Surrogate-model predictions

Calculations on the Be$_{i}$-N$_{i}$ associate in c-Si with ML-predicted HSE06 (remark: shallow levels aren't counted) yield a (1-/1+) defect level above the top of the valence band of 1.03 eV. Calculations on the Ga$_{O}$-F$_{i}$ associate in ordered Hf$_{0.5}$Zr$_{0.5}$O$_2$ in #7 (an ordered alloy) with estimated HSE06 (remark: shallow levels aren't counted) yield a (2-/1-) defect level above the top of the valence band of 3.42 eV. Calculations on the Ca$_{Hf}$-Na$_{Hf}$ associate in HfO$_2$ in #29 with surrogate HSE06 (remark: shallow levels aren't counted) yield a (5-/3-) defect level above the top of the valence band of 2.17 eV. Calculations on the Na$_{Zr}$-Sr$_{Zr}$ associate in m-ZrO$_2$ with ML-HSE06 (remark: shallow levels aren't counted) yield a (5-/3-) defect level above the top of the valence band of 2.44 eV.